# Learned estimates of DFT results

Cu3Zn5Be4MnSr [Pmm2] was studied in ML-r2SCAN, where its shear modulus equals 55 GPa.